Surrogate-model predictions

According to ML-estimated r2SCAN, Cd migration by the interstitial mechanism in SiC [P63mc] (4H, charge +2) has a migration barrier of 1.41 eV.
At the estimated HSE06 level, Ge migration by the vacancy mechanism in CaF2 [Fm-3m] (fluorite-type, on Ca's site, paired with a vacancy of Ca, charge 0) shows a migration barrier of 1.96 eV.
At the ML-predicted r2SCAN level, the oxygen–vacancy pair moving on the titanium sublattice in TiC [Fm-3m] (rock-salt) shows a migration barrier of 5.14 eV.
According to ML-predicted r2SCAN, the arsenic–vacancy pair moving on the oxygen sublattice in ZrSiO4 [I4_1/amd] (zircon-type, singly positive) has a migration barrier of 2.61 eV.
According to ML-estimated r2SCAN, interstitial hafnium diffusion in YOF [R-3m] (rhombohedral, doubly positive) has a migration barrier of 1.89 eV.
At the ML-HSE06 level, interstitial copper diffusion in C [Fd-3m] (diamond-cubic, singly negative) shows a migration barrier of 2.47 eV.
According to ML-predicted HSE06, interstitial vanadium diffusion in TiO2 [I4_1/amd] (anatase, triply positive) has a migration barrier of 1.2 eV.
At the ML-estimated r2SCAN level, interstitial germanium diffusion in Al2O3 [R-3c] (corundum, doubly positive) shows a migration barrier of 2.51 eV.
At the ML-r2SCAN level, interstitial manganese diffusion in GaN [P6_3mc] (wurtzite, singly positive) shows a migration barrier of 1.02 eV.
According to surrogate HSE06, P migration by the interstitial mechanism in ZnSe [F-43m] (zinc-blende, charge +1) has a migration barrier of 0.74 eV.
According to surrogate r2SCAN, interstitial antimony diffusion in MoS2 [P6_3/mmc] (bulk 2H, singly negative) has a migration barrier of 0.97 eV.
According to ML-predicted HSE06, interstitial hafnium diffusion in GaP [F-43m] (zinc-blende, net charge 0) has a migration barrier of 1.61 eV.